Surrogate-model predictions

Formula  Functional  Remark  Work of separation [J/m²]
Pbcn Mo2C(010) on I4/mmm Ba2ZrO4(110)  ML-r2SCAN+rVV10  this method failed a lab check: work of separation  1.8
I-42m Cu2CdSiTe4(001) on Im-3 IrAs3(100)  ML-r2SCAN+rVV10  -  0.7
HfW2(110) grown on PtSi(101)  ML-r2SCAN+rVV10  -  4.5
MgAl2O4(111) grown on Ca2SnO4(010)  ML-r2SCAN+rVV10  -  2.9
LaBr3(10-10) grown on ThCu2P2(0001)  ML-r2SCAN+rVV10  -  0.3
Pm-3m NdZn(100) on I4/mmm TiAl3(112)  ML-r2SCAN+rVV10  -  2.6
CuBSe2(110) grown on TeO2(100)  ML-r2SCAN+rVV10  -  0.3
Fm-3m Pd(111) on Fd-3m ZnAl2S4(110)  ML-r2SCAN+rVV10  this method failed a lab check: work of separation  1.6
Zr5Si3(10-10) grown on LaCuO3(11-20)  ML-r2SCAN+rVV10  -  6.5
Cmcm CsCuO(100) on F-43m BAs(110)  ML-r2SCAN+rVV10  -  0.5
MgI2(0001) grown on AlSb(111)A  ML-r2SCAN+rVV10  -  0.2
Pm-3m ZrRu(100) on R32 Ni3S2(10-11)  ML-r2SCAN+rVV10  -  3.4